Estimated by a model fitted to DFT

estimated r2SCAN+rVV10 predicts that I4/m Nb5Se4(110) on P6/mmm MgB2(10-11) has a work of separation of 1.48 J/m².